At the ML-r²SCAN+rVV10 level, non-crystalline As$_7$Sb$_{68}$Te$_{25}$ (remark: a learned potential made the glass) shows an elastic modulus (E) of 27.8 GPa. According to ML-r²SCAN+rVV10, non-crystalline 55.1SiO$_2$·24.6Al$_2$O$_3$·20.3B$_2$O$_3$ (remark: a learned potential made the glass) has an elastic modulus (E) of 65 GPa.